compound & symmetry & functional & elastic modulus (E) [GPa] \\
\hline
Ag$_{2}$RhTe$_{6}$ & P$\bar{3}$1m & ML-r2SCAN+rVV10 & 61 \\
Ni$_{3}$Cr$_{3}$O$_{8}$ & R$\bar{3}$m & ML-r2SCAN+U & 194 \\